Properties predicted by machine learning for real and hypothetical materials (not simulated directly).

ML-r²SCAN+rVV10 run on a-In₁₅.₃Nb₁₁.₉Hf₆.₈O₆₆.₁ (remark: a learned potential made the glass) finished: E = 103 GPa
ML-r²SCAN run on Ta7B2 [Pmc21] finished: predicted bandgap = 0.00 eV
an ML model of a learned potential run on a-Al₂₂.₁Si₁₁.₆Mg₅O₆₁.₃ finished: mass density (ρ) = 2.67 g/cm³
ML-r²SCAN run on amorphous As65Sr29Si6 oxide (remark: a learned potential made the glass) finished: static dielectric constant = 9.7
ML-r²SCAN run on (001)-oriented Y₅CuAl₄ surface [P4/mmm] finished: work function Φ = 3.76 eV
ML-r²SCAN run on Sr₃Mn₂Ge₇ [Cmmm] finished: plasma energy = 2.82 eV
ML-r²SCAN run on Au2Sr2Ge2O7 [P-3] finished: me* = 0.50 m_e
ML-r²SCAN run on Mo [Im-3m], dilute Ga solute finished: impurity solution energy relative to its pure element = -0.22 eV
an ML model of a dielectric-dependent hybrid with spin–orbit coupling run on β-Al1.5In0.25Ga0.25O3/β-Al0.25In0.25Ga1.5O3 on β-Al1.25In0.5Ga0.25O3(010) (remark: this method failed a lab check) finished: band offset VBM(first layer) − VBM(second layer) = -0.22 eV
ML-HSE06 run on TaSnH [P6̄m2] finished: predicted bandgap = 0.00 eV
ML-r²SCAN with HSE06 band edges run on CoSn₂/ZnO (0001̄) interface (remark: this method failed a lab check) finished: n-type barrier height = 0.38 eV
ML-r²SCAN run on NbSb [Pnma], (411) surface finished: surface energy = 1.22 J/m²
ML-r²SCAN+rVV10 run on ML PbI₂ in contact with Au (100) finished: unrelaxed work of separation W_sep = 0.44 J/m²
ML-HSE06 run on Li₆I₃BrCl₂ [R3m] finished: predicted bandgap = 5.18 eV
ML-r²SCAN+rVV10 run on Y(0001) on TiSi(001) (FeB structure) (remark: this method failed a lab check) finished: separation work = 2.76 J/m²
ML-r²SCAN run on La₄Au₂O₉ [P4̄2₁c] finished: predicted bandgap = 2.22 eV
ML-r²SCAN+rVV10 run on F-43m GaAs(110) on P-1 Mg2V2O7(001) (remark: this method failed a lab check) finished: ideal work of separation (W_sep) = 0.40 J/m²
ML-r²SCAN run on amorphous Si49Li35Bi16 oxide (remark: a learned potential made the glass) finished: static dielectric constant = 8.3
ML-PBEsol run on Ba₂CRu₂N₂ [Cmce] finished: shear modulus = 36.5 GPa
ML-r²SCAN run on TiTaSnC [P-6m2] finished: intrinsic resistivity at 300 K = 17.9 μΩ-cm
ML-r²SCAN run on (261̄)-oriented Li₈Th₃ZrS₁₂ surface [C2] finished: surface energy = 0.51 J/m²
ML-r²SCAN run on CuThS3 [P21/c] finished: ε_elec from r2SCAN = 9.0
ML-r²SCAN+rVV10 run on ML GaSe in contact with Hf (101̄0) finished: unrelaxed work of separation W_sep = 5.00 J/m²
ML-r²SCAN run on yttrium-magnesium-copper metallic glass (69 at.% Y, 21 at.% Mg and 10 at.% Cu) (remark: a learned potential made the glass) finished: mass density (ρ) = 4.29 g/cm³